Rough figures, taken from calculations and perturbed at random

Formula & Space group & System & Functional & Remark & Result \\
\hline
diamond (C) & - & defect pair of substitutional Al and substitutional O ($\mathrm{Al_{C}}$–$\mathrm{O_{C}}$) & approximate HSE06 & - & binding energy (positive if they attract) (Al_C(-1) + O_C(0) → Al_C–O_C(-1)) 3.72 eV \\
monoclinic ZrHfO$_{4}$ & No. 7 & defect pair of a N-on-O substitution and a Sr-on-Hf substitution ($\mathrm{N_{O}}$–$\mathrm{Sr_{Hf}}$), an ordered alloy & approximate HSE06 & - & binding energy (positive if they attract) (Fermi level at mid-gap) -0.86 eV \\
α-Al$_{2}$O$_{3}$ & No. 167 & defect pair of a Ge-on-Al substitution and the Al vacancy ($\mathrm{Ge_{Al}}$–$\mathrm{V_{Al}}$) & approximate HSE06 & Ge_Al–v_Al(-4) may not be converged; Ge_Al–v_Al can rearrange into a lower defect; some electrons of Ge_Al(-3) may be the host's own; v_Al can rearrange into a lower defect & binding energy (positive if they attract) (Fermi level at the conduction band's bottom) -0.84 eV \\
InGaZnO4 & P2/m & F on O's site next to Si on Ga's site, an ordered alloy & approximate HSE06 & - & binding energy (positive if they attract) (F_O(+1) + Si_Ga(+1) → F_O–Si_Ga(+2)) 0.14 eV \\
hafnon (HfSiO$_{4}$) & - & defect pair of an Y-on-Hf substitution and the O vacancy ($\mathrm{Y_{Hf}}$–$\mathrm{V_{O}}$) & approximate HSE06 & - & binding energy (positive if they attract) (Y_Hf(-1) + v_O(+2) → Y_Hf–v_O(+1)) 1.15 eV \\
monoclinic HfO$_{2}$ & No. 14 & defect pair of an interstitial H atom and an interstitial H atom ($\mathrm{H_{i}}$–$\mathrm{H_{i}}$) & approximate HSE06 & - & binding energy (positive if they attract) (between neutral defects) 3.74 eV \\
4H-SiC & P63mc & C on Si's site next to N on C's site & approximate HSE06 & - & binding energy (positive if they attract) (C_Si(0) + N_C(+1) + 2 e⁻ → C_Si–N_C(-1)) 1.95 eV \\
β-Ga2O3 & C2/m & Sn on Ga's site next to interstitial H & approximate HSE06 & - & binding energy (positive if they attract) (between neutral defects) -0.21 eV \\
α-quartz SiO2 & P3221 & Ga on Si's site next to interstitial K & approximate HSE06 & the host may rearrange around Ga_Si–K_i(-2); some electrons of Ga_Si–K_i(-2) may be the host's own; the host may rearrange around K_i(-1) & binding energy (positive if they attract) (Ga_Si(-1) + K_i(-1) → Ga_Si–K_i(-2)) 0.52 eV \\
cubic Y2O3 & Ia-3 & Ge on Y's site next to interstitial O & approximate HSE06 & the host may rearrange around Ge_Y–O_i(+3) & binding energy (positive if they attract) (Ge_Y(+1) + O_i(+2) → Ge_Y–O_i(+3)) 0.2 eV \\
wurtzite GaN & P63mc & F on N's site next to Ge on Ga's site & approximate HSE06 & - & binding energy (positive if they attract) (between neutral defects) 0.83 eV \\
ZnO & - & defect pair of an Al-on-Zn substitution and a Sn-on-Zn substitution ($\mathrm{Al_{Zn}}$–$\mathrm{Sn_{Zn}}$) & approximate HSE06 & - & binding energy (positive if they attract) (Al_Zn(+1) + Sn_Zn(+1) + e⁻ → Al_Zn–Sn_Zn(+1)) -0.11 eV \\